# Surrogate-model predictions (not calculations)

We ran ML-r2SCAN on Ca2Pt4SnIn3 intermetallic (No. 115) and found that its imaginary part of the dielectric constant at a wavelength of 633 nm is 13.4.

When ScZnSb2 (scandium zinc antimonide) (No. 164) is calculated with ML-r2SCAN, the unscreened free-electron (Drude) plasma energy is 4.60 eV.

When MgTa2Cr2Mo5 (R-3m) is calculated with ML-r2SCAN, the TMF is 669 K.

When ScHfCo6N4 (scandium hafnium cobalt nitride) (No. 47) is calculated with ML-r2SCAN, the largest atomic magnetic moment is 1.47 μB.